Properties predicted by machine learning for possibly hypothetical materials (not first-principles results):

We ran ML-r2SCAN+rVV10 shifted to the HSE06 gap on C14H8B2O6U (space group P-1, No. 2) and found that its constringence is 15.1.